Estimates from a network trained on simulations.

monoclinic YMoNbO6 [P2/c, #13] / ML-HSE06 / estimated bandgap energy: 1.59 eV
monoclinic Zn3CdFeNO4 [P21, #4], temperature: 300 / ML-r2SCAN / isotropic average of the lattice thermal conductivity tensor at 300 K without isotopic disorder (phonon Boltzmann equation, r2SCAN meta-GGA): 13.2 W/(m·K)
orthorhombic BaGa2Te4 [Cmcm, #63], (130)-oriented surface / ML-r2SCAN+rVV10 / E_surf: 0.36 J m-2
Re in Al at 500 K / ML-r2SCAN / ΔG_seg at grain boundaries: -0.30 eV
indium gallium niobium oxide glass (Ga/(In+Ga+Nb) = 0.24, Nb/(In+Ga+Nb) = 0.17) / ML-r2SCAN+rVV10 (remark: a learned potential made the glass) / formation energy E_f: -2.07 eV/atom
Mg18GeSe13S6 [R-3], O on Se's site / an ML model of the study of a defect (r2SCAN+rVV10, against HSE06's band edges, with one trapped carrier's self-interaction removed) (remark: further charges may be stable) / formation energy of the defect with the Fermi level at mid-gap, under growth conditions that favour it: 1.48 eV
largely disordered Be3Pd on amorphous Al2O3 / ML-r2SCAN (remark: a learned potential made the glass) / work of separation W_sep without relaxation: 2.81 J m-2
2L-Cr3Te4 / ML-r2SCAN+rVV10 (remark: this method failed a lab check) / work of separation: 0.390 J m-2
Cu2ZnGeTeS3 [Cm], at 300 K / ML-r2SCAN / lattice thermal conductivity κ_l in the absence of isotopic disorder: 6.6 W/(m·K)
film of K2PtS2(011) (Immm) on LaOF(101) (P4/nmm) / ML-r2SCAN+rVV10 with HSE06 band edges / valence band offset of K2PtS2 with respect to LaOF: 2.43 eV
Sr2MgGa3 [Fmmm] / ML-r2SCAN / estimated bandgap energy: 0.00 eV
HfCuGeAs [P4/nmm], (112) surface / ML-RPBE / H adsorption energy (RPBE): -0.51 eV
amorphous Ga34In10Se56 / ML-r2SCAN+rVV10 (remark: a learned potential made the glass) / Young's modulus of elasticity: 40.5 GPa
triclinic Ba2Ag7BiTe3O18 [P1, #1] / ML-r2SCAN / formation energy: -1.02 eV/atom
rhombohedral Nb2InC [R3m, #160] / ML-r2SCAN / orientation-averaged linear expansion coefficient α(300 K): 7.1 ppm/K
monoclinic AlTa3O9 [C2/m, #12], (001)-oriented surface / ML-r2SCAN / E_surf: 0.85 J m-2
hexagonal KRb2Si2P3O13 [P-62c, #190] / ML-r2SCAN / m_h: 5.0 m_e
monoclinic CrV2S4 [C2/m, #12], (10-1)-oriented surface / ML-r2SCAN+rVV10 / electron work function: 5.00 eV
monoclinic AuAlP2O8 [C2/m, #12] / ML-r2SCAN / electron effective mass: 2.8 m_e
triclinic C12H13O9K [P-1, #2] / ML-r2SCAN+rVV10 / electron effective mass: 8.0 m_e
film of NaCl(100) (Fm-3m) on TaON(100) (P21/c) / ML-r2SCAN+rVV10 with HSE06 band edges / valence band offset of NaCl with respect to TaON: -1.08 eV
monoclinic MgZn2S3 [Cc, #9], antisite Zn on the S sublattice (Zn_S) / ML-HSE06 (remark: further charges may be stable) / (+1/0) CTL above the VBM: 2.24 eV
silicon lanthanum tungsten zirconium oxide glass (La/(Si+La+W+Zr) = 0.16, W/(Si+La+W+Zr) = 0.06, Zr/(Si+La+W+Zr) = 0.05) / ML-r2SCAN+rVV10 (remark: a learned potential made the glass) / Young's modulus of elasticity: 62 GPa
YSb(100) (Fm-3m) on top of HfSiO4(100) (I41/amd) / ML-r2SCAN+rVV10 (remark: this method failed a lab check) / work of separation: 0.90 J m-2